{"compound": "CaAgTlF6", "space_group": "P4_2nm, tetragonal", "method": "ML-r2SCAN", "electron polaron mass [m_e]": 1.6}
{"compound": "Mg7Be16N15", "space_group": "P-1, triclinic", "method": "ML-r2SCAN", "electron polaron mass [m_e]": 1.2}
{"compound": "K3Pr3ZnCd3Te9Se", "space_group": "P1, triclinic", "method": "ML-r2SCAN+rVV10 and r2SCAN", "electron polaron mass [m_e]": 0.7}
{"compound": "InP2", "space_group": "P2_1/c, monoclinic", "method": "ML-r2SCAN", "electron polaron mass [m_e]": 0.27}
{"compound": "Mo2TeSe6", "space_group": "C2/m, monoclinic", "method": "ML-r2SCAN+rVV10 and r2SCAN", "electron polaron mass [m_e]": 0.6}
{"compound": "HoScAl7Bi2IO16", "space_group": "P4/mmm, tetragonal", "method": "ML-r2SCAN", "electron polaron mass [m_e]": 1.1}
{"compound": "AgZn2AlO4", "space_group": "I-42m, tetragonal", "method": "ML-r2SCAN", "electron polaron mass [m_e]": 0.32}
{"compound": "Y2TaO4(PO4)", "space_group": "P-1, triclinic", "method": "ML-r2SCAN", "electron polaron mass [m_e]": 11}
{"compound": "K3SeF", "space_group": "R3", "method": "ML-r2SCAN", "electron polaron mass [m_e]": 0.7}
{"compound": "YBiAs2O8", "space_group": "I-4m2", "method": "ML-r2SCAN", "electron polaron mass [m_e]": 1.2}
{"compound": "MgHfN2", "space_group": "Pnma, orthorhombic", "method": "ML-r2SCAN", "electron polaron mass [m_e]": 0.7}
{"compound": "BeCdSn2P4", "space_group": "I-4, tetragonal", "method": "ML-r2SCAN", "electron polaron mass [m_e]": 0.18}